Estimates, from a fitted model

# ML-estimated second-order elastic constant C13 [GPa]; ML-estimated Debye θ [kelvin]; ML-estimated volume per atom [Å³]; ML-estimated shear modulus [GPa]
RbZnCl3, 10 174 28.2 7.9
Ca3(NO3)As, 47 434 14.93 40.3
Cu8Si, 120 349 11.82 53
Si0.95Ge0.05O2 (P3121), 15 551 12.47 42.1
NiGeO3, 120 607 9.82 95
Fe2YB2Ge, 79 513 12.48 91
Ag2Ga4O7, 110 380 11.92 48.6
MgZn4Se5, 42 266 23.4 25.0
CdRb2Br4, 8 129 36.6 6.4
PtTe1.773La0.197, 48 202 25.0 31.9
B7Se10, 8 200 21.9 11.3
Tl2AlSm2, 45 197 25.8 29.6
RbNiI3, 7.9 121 35.3 7.0
LaCsSe2, 22 188 35.8 18.6
Sn2Ni2La (I4/mmm, #139), 75 249 20.3 32.9
Ti0.97Ga0.03O2, 150 721 10.75 94